Machine-learning estimates, not calculations

When Cm ScAl3N4(010) [wurtzite (11-20)] on P63/mmc InGaO3(0001) is calculated with ML-r2SCAN+rVV10, the work per unit area to separate the interface into two free surfaces is 2.74 J m-2.
We ran ML-r2SCAN+rVV10 on the LaGa₂(101̄2)/zirconium dihydride (101) interface and found that its work per unit area to separate the interface into two free surfaces is 1.71 J m-2.
We ran ML-r2SCAN+rVV10 on the Ni₃Sn₄(100)/Ti₂GaN(0001) interface and found that its work per unit area to separate the interface into two free surfaces is 3.98 J m-2.
We ran ML-r2SCAN+rVV10 on the tantalum diantimonide (001)/cobalt monosilicide (110) interface and found that its work per unit area to separate the interface into two free surfaces is 3.02 J m-2.
We ran ML-r2SCAN+rVV10 on the N-terminated antiperovskite-type Ti₃AlN(111)–gold(111) interface (remark: this method has passed no lab check, and failed one on pairs that react) and found that its reversible work per unit area to separate the interface into two free surfaces is 2.23 J m-2.
When the boron nitride (110) (zinc blende type)–lanthanum(001) interface is calculated with ML-r2SCAN+rVV10 (remark: this method failed its lab check), the reversible work per unit area to separate the interface into two free surfaces is 1.73 J m-2.
We ran ML-r2SCAN+rVV10 on the chromium aluminum carbide (0001)/Cu₂MgSiS₄(010) interface (remark: this method failed a lab check: work of separation) and found that its work per unit area to separate the interface into two free surfaces is 1.99 J m-2.
We ran ML-r2SCAN+rVV10 on the copper germanium telluride (121)/rhenium(0001) interface and found that its work per unit area to separate the interface into two free surfaces is 2.41 J m-2.